{"compound": "Al4 As4 Cd1 Se1", "space_group": "No. 44", "system": "temperature: 300", "method": "ML-r2SCAN", "mean lattice thermal conductivity with one isotope of each element at 300 K by the Boltzmann equation in r2SCAN [W/(m K)]": 13.8}
{"compound": "BaSiF6", "space_group": "C2/c", "method": "ML-r2SCAN", "electronic permittivity": 2.16}